bilayer In$_{2}$Te$_{5}$ was studied in ML-r2SCAN+rVV10 (remark: this method failed a lab check), where its work of separation equals 0.28 J/m².
bilayer SnPO$_{3}$F was studied in ML-r2SCAN+rVV10 (remark: this method failed a lab check), where its work of separation equals 0.31 J/m².
Within ML-r2SCAN+rVV10, bilayer PdPS (remark: this method failed a lab check) is found to have a work of separation of 0.44 J/m².
Within ML-r2SCAN+rVV10, bilayer La$_{2}$SeI$_{2}$ (remark: this method failed a lab check) is found to have a work of separation of 0.21 J/m².
Within ML-r2SCAN+rVV10, bilayer ZnAl$_{2}$S$_{4}$ (space group 160) (remark: this method failed a lab check) is found to have a work of separation of 0.45 J/m².
bilayer Li$_{2}$Hf(OH)$_{6}$ was studied in ML-r2SCAN+rVV10 (remark: this method failed a lab check), where its work of separation equals 0.50 J/m².
Within ML-r2SCAN+rVV10, bilayer TaFe$_{2}$Te$_{2}$ (remark: this method failed a lab check) is found to have a work of separation of 0.37 J/m².
Within ML-r2SCAN+rVV10, bilayer Li$_{2}$MoS$_{4}$ (remark: this method failed a lab check) is found to have a work of separation of 0.19 J/m².
bilayer NiAlS was studied in ML-r2SCAN+rVV10 (remark: this method failed a lab check), where its work of separation equals 0.36 J/m².
Within ML-r2SCAN+rVV10, bilayer Nb3WGe8 (remark: this method failed a lab check) is found to have a work of separation of 0.42 J/m².
Within ML-r2SCAN+rVV10, bilayer Bi$_{4}$S$_{3}$Se$_{3}$ (remark: this method failed a lab check) is found to have a work of separation of 0.29 J/m².
bilayer AgTi$_{2}$O$_{4}$(OH) was studied in ML-r2SCAN+rVV10 (remark: this method failed a lab check), where its work of separation equals 0.54 J/m².
bilayer LuPS$_{4}$ was studied in ML-r2SCAN+rVV10 (remark: this method failed a lab check), where its work of separation equals 0.23 J/m².
Within ML-r2SCAN+rVV10, bilayer AgI$_{2}$Br (remark: this method failed a lab check) is found to have a work of separation of 0.25 J/m².
bilayer Nb$_{2}$NiS$_{6}$ was studied in ML-r2SCAN+rVV10 (remark: this method failed a lab check), where its work of separation equals 0.34 J/m².
Within ML-r2SCAN+rVV10, bilayer Cu$_{3}$Se$_{2}$O$_{6}$Cl$_{2}$ (remark: this method failed a lab check) is found to have a work of separation of 0.27 J/m².